# Values estimated by a neural network for real and hypothetical materials (not first-principles results)

According to ML-r2SCAN+rVV10, amorphous SbTeSe (atomic ratio Sb:Te:Se = 23:57:20) (remark: a learned potential made the glass) has a Young's modulus of 20.1 GPa.
According to ML-r2SCAN meta-GGA, Y4OsBr4 [C2/c] has an electronic permittivity by r2SCAN of 7.62.
At the ML-r2SCAN meta-GGA level, Fe2Al2Si3 [Fmm2] shows a phonon-limited resistivity at 300 K of 51 μΩ cm.
At the ML-r2SCAN+rVV10 level, Li3SnTe4 [I-42m] shows an energy of formation of -0.65 eV/atom.
According to ML-r2SCAN meta-GGA, BaPd5Ge2 [Immm] has an energy of formation of -0.59 eV/atom.
According to ML-HSE06 with spin–orbit coupling, In0.1875Al0.8125As0.625Sb0.375/Hg0.4375Mg0.5625S0.1875Se0.8125 grown on InP(001) (remark: this method failed a lab check) has a hole barrier from the first layer into the second of 1.06 eV.
According to ML-r2SCAN+rVV10 with HSE06 band edges, Re(0001) on Ga2O3(100) (β-gallia structure) has an electron barrier of 0.49 eV.
According to ML-r2SCAN meta-GGA, HfTi2O6 [Pbcn] (remark: without LO-TO splitting) has a top optical phonon of 837 cm-1.
At the ML-r2SCAN meta-GGA level, a HfNi2Si2/In2AsP(001) stack shows an interface energy of 0.80 J/m².
According to ML-r2SCAN meta-GGA, the (131) face of V10C7 [C2/m] has a work function of 4.13 eV.
At the ML-r2SCAN+rVV10 level, CsCdI3·H2O [Cc] shows a bulk modulus of 12.0 GPa.
At the ML-HSE06 hybrid DFT level, GeTa2O6 [P31m] shows a predicted band gap of 3.63 eV.
According to ML-r2SCAN meta-GGA, PaZr2Th [P-4] has a shear modulus of 37.5 GPa.
At the ML-HSEsol level, Tl2SeO4 [P4/mmm] shows an electronic permittivity of 3.60.
According to ML-r2SCAN meta-GGA, the (1-11) surface of Cs10Si4Te3 [P1] (from the bulk band edges) has an ionization energy of 2.23 eV.
According to ML-r2SCAN+rVV10, PdO6Br2 [P-1] has a predicted band gap of 1.18 eV.
At the ML-HSE06 hybrid DFT level, CsRb2AlF6 [R3] shows a predicted band gap of 8.28 eV.
At the ML-r2SCAN+rVV10 level, Sr3ScAs3 [Pnma] shows a mean electron mass of 1.10 m_e.
According to ML-r2SCAN+rVV10, monolayer WSSe (Se side down) in contact with TaN(100) has a unrelaxed work of separation of 1.01 J/m².
At the ML-r2SCAN+rVV10 level, Ta2Ti2C3S2 [P-3m1] shows a shear modulus of 71 GPa.
According to ML-r2SCAN+U and HSE06, ZnTi2O2(PO4)2 [P2_1/c] has an electronic permittivity of 3.53.
According to ML-r2SCAN meta-GGA, Zr5BCo4 [I4/m] has a bulk modulus of 135 GPa.
According to ML-r2SCAN meta-GGA, Cu2Au3Zn [Cmmm] has a predicted band gap of 0.00 eV.
At the ML-r2SCAN and r2SCAN+rVV10 level, BaCaCuH5 [Ama2] shows a static permittivity of 11.4.